Estimates, from a fitted model

Columns: ML-estimated elastic constant C44 [GPa]; ML-estimated thermal conductivity [W/m·K]; ML-estimated melting point T_m [K]; ML-estimated energy of formation [eV/atom]; ML-estimated Young's modulus [gigapascals]
SeO: 11.8 3.74 496 -0.55 27.5
Zn0.74Bi0.0036Fe0.1764Mg0.08Al1.99O4: 142 7.6 2008 -3.06 265
Na3GeI5: 7.8 0.412 673 -1.04 19.3
Cs2SCl6: 8.0 0.67 765 -1.24 17.8
CsCl0.6Br0.4O3: 8.4 0.76 588 -0.86 21.7
Re0.34B2W0.66: 247 48.2 2611 -0.39 563
Hf0.99Zr0.01N0.94: 149 62 3626 -1.94 409
Cs2NaBCl6: 7.6 0.56 682 -1.92 19.5
Ti3Si: 67 11.6 1998 -0.52 185
Hf1.71Fe1.29: 58 5.1 1700 -0.25 154
Cu4ErMg: 47.4 40.4 1178 -0.24 114
HoRh4Ge4: 65 10.8 1689 -0.74 181
SrP2ClF11: 9.3 0.98 420 -2.96 23.0
GaCO3: 44.2 5.4 1159 -1.77 155
HfB4Al2Mo10: 151 16.8 2221 -0.38 341
hexagonal CeAgSn (P-6m2): 43.2 2.11 1407 -0.58 87
Fe0.8Mn0.2: 129 27.9 1577 0.01 208
LiTmO2: 60 5.2 2172 -3.28 150
RbCd3Sb7S20: 15.2 0.95 826 -0.38 34.7
Yb2Al10Fe3Ge13: 49.1 5.3 1142 -0.30 133
Y3ScO6: 75 8.4 2590 -3.96 188
La2Pt4Rh: 47.9 14.1 1822 -0.93 141
Sm2Hf2O7: 95 1.96 2625 -3.84 235
cubic FeN0.87Al0.015O0.085 (Fm-3m): 72 14.7 1572 -0.28 180
Mn2Ge5N8: 85 17.5 1698 -0.35 217
MoO: 100 27.9 1887 -1.40 254
Dy0.5Er0.5: 26.7 9.5 1628 -0.07 65
Zr2Te4MnO18: 70 3.63 1365 -1.82 168
Ta0.9Ru0.1: 82 23.7 2731 -0.13 215
CuI2: 9.3 1.48 649 -0.23 22.9
TaGe: 85 13.1 1935 -0.33 226
MnFe6Ge4: 44.9 5.3 1280 -0.15 159